At the ML-HSE06 + spin-orbit coupling level, the junction between Si1−xSnx (x = 0.03125) and Si0.78125Ge0.1875Sn0.03125 on Si(110) (remark: this method failed a lab check) shows an Ev(Si0.96875Sn0.03125) - Ev(Si0.78125Ge0.1875Sn0.03125) of -0.20 eV.
At the ML-r²SCAN+rVV10 level, Sr6Bi2ON (Fm-3m) shows a shear modulus of elasticity of 33.0 GPa.
At the ML-r²SCAN+rVV10 with HSE06 band edges level, the RuS2(100) (Pa-3)/ScAlN2(010) (Pmc2_1) [wurtzite (10-10)] heterointerface shows an Ev(RuS2) - Ev(ScAlN2) of 0.18 eV.
According to ML-r2SCAN, the Mg impurity in Co at T = 800 K has a free energy change per solute atom on segregation from the bulk to grain boundaries of -0.51 eV.
At the ML-r2SCAN level, CaLa8In9Ni4Pt (I4mm) shows a plasma frequency ωp of 2.19 eV.
According to ML-r²SCAN+rVV10 with HSE06 band edges, the Na3Sb(10-10) (P6_3/mmc)/BiVO4(010) (C2/c) heterointerface has an Ev(Na3Sb) - Ev(BiVO4) of 2.74 eV.
According to ML-r2SCAN, Na6CrF12 (P-1) has an estimated bandgap of 0.52 eV.
According to ML-r2SCAN, Y2MgRh4Ge3 (Fd-3m) has a bulk modulus of 140 GPa.
According to ML-r²SCAN+rVV10 with HSE06 band edges, Cu3Au(111) on an Al2O3(0001) (corundum structure) substrate has an n-type SBH of 5.33 eV.
At the ML-r2SCAN level, Ti10BeSb5 (C2/m) shows a bulk modulus of 120 GPa.
According to ML-r2SCAN, MgRuP (P4/nmm) has an E_form of -0.68 eV per atom.
At the ML-r²SCAN+rVV10 level, KBiF4 (Pnma) shows a CBM effective mass of 1.60 m_0.
At the ML-r2SCAN level, Ti2AuAl3 (P6_3/mmc) shows a plasma frequency ωp of 2.65 eV.
According to ML-r2SCAN, Fe5CoGa2 (P-4m2) has a plasma frequency ωp of 5.66 eV.
At the ML-HSE06 level, the (20-23) NaB3As surface (P-3m1) (from the bulk band edges) shows a VBM depth below vacuum of 4.87 eV.
At the ML-r²SCAN+rVV10 level, Ti4Ge4MoO18 (R3) shows an effective mass of holes of 15.5 m_0.